Surrogate-model predictions

Q: What does ML-estimated r2SCAN+rVV10 give for Pm-3m ScAl3(100) on P4/mmm MnAl(001)?
A: The W$_{sep}$ is 4.14 J/m^2.

Q: What does ML-estimated r2SCAN+rVV10 give for I4/mmm Hf3Te2(001) on Fm-3m Ar(111) (remark: this method failed a lab check: work of separation)?
A: The W$_{sep}$ is 0.15 J/m^2.

Q: What does ML-estimated r2SCAN+rVV10 give for tetragonal ZrS (001) deposited on orthorhombic RbO (013) (remark: this method failed a lab check: work of separation)?
A: The W$_{sep}$ is 0.25 J/m^2.

Task: estimate the ML-estimated r2SCAN+rVV10 result for tetragonal ZrAl$_3$ (101) deposited on cubic Mo (110).
Answer: W$_{sep}$ 4.03 J/m^2

Q: What does ML-estimated r2SCAN+rVV10 give for rhombohedral BaTiF$_6$ (01-12) deposited on SiO$_2$ (001) [I-42d]?
A: The W$_{sep}$ is 1.82 J/m^2.

Task: estimate the ML-estimated r2SCAN+rVV10 result for Pd (001) in contact with LaAlO$_3$ (11−20) (remark: this method failed a lab check: a work of adhesion's change between two substrates).
Answer: W$_{sep}$ 1.42 J/m^2

Task: estimate the ML-estimated r2SCAN+rVV10 result for Cmcm Zr3AlN(001) on Pnma PtSi(011).
Answer: W$_{sep}$ 3.4 J/m^2

Task: estimate the ML-estimated r2SCAN+rVV10 result for Fm-3m CoSi2(110) on Fm-3m NdTe(100).
Answer: W$_{sep}$ 1.79 J/m^2